# Neural-network predictions for possibly hypothetical materials (not simulated directly)

With ML-r2SCAN+rVV10 shifted to the HSE06 gap, we obtain for C22H36FeN6O12 (space group P-1, no. 2) an onset of direct absorption at 10 per μm of 4.03 eV.